{"compound": "ZrS", "space_group": "P4/nmm", "system": "neutral S vacancy, S-rich", "method": "ML-r²SCAN+rVV10", "defect formation enthalpy ΔHf [eV]": 3.6}
{"compound": "K3BSe3", "space_group": "R3", "method": "ML-hybrid DFT (HSE06)", "predicted energy band gap [eV]": 3.3}
{"compound": "Hf2V5Mo5", "space_group": "Fmmm", "method": "ML-DFT (r2SCAN)", "ΔEf [eV/atom]": 0.0}
{"compound": "Sc8Ag4Pr3Sn", "space_group": "Pm-3m", "method": "ML-DFT (PBEsol)", "bulk modulus B0 [GPa]": 67}
{"compound": "RbTlSO4", "space_group": "P21/m", "method": "ML-DFT (r2SCAN)", "electron effective mass [mₑ]": 0.9}
{"compound": "BaSr7Ge3Ti5O24", "space_group": "Cm", "method": "ML-r²SCAN+U", "ΔEf [eV/atom]": -3.1}
{"compound": "Ba4K4Ge9N2O21", "space_group": "P-3", "system": "at 300 kelvin", "method": "ML-DFT (r2SCAN)", "phonon thermal conductivity of the isotopically pure crystal [W m-1 K-1]": 1.1}
{"compound": "junction between In0.5Ga0.5As0.0625Sb0.9375 and MgSTe (Te fraction 0.5), coherently strained to (001)-oriented GaSb", "method": "ML-HSE06 with spin–orbit coupling", "remark": "this method failed a lab check", "conduction band step from In0.5Ga0.5As0.0625Sb0.9375 to MgS0.5Te0.5 [eV]": 0.8}